Q: What does ML-r²SCAN with HSE06 band edges give for Nb6C5 on β-Ga2O3(010) (remark: this method failed a lab check)?
A: The n-type SBH is 0.3 eV.

Task: estimate the ML-r²SCAN with HSE06 band edges result for the Si(001)/TiRu interface (remark: this method failed a lab check).
Answer: n-type SBH 0.4 eV

Q: What does ML-r²SCAN with HSE06 band edges give for the GaN(0001)/TiZn2 interface (remark: this method failed a lab check)?
A: The n-type SBH is 0.3 eV.

Task: estimate the ML-r²SCAN with HSE06 band edges result for MgCu2 on AlGaN2(0001) (remark: this method failed a lab check).
Answer: n-type SBH 2.1 eV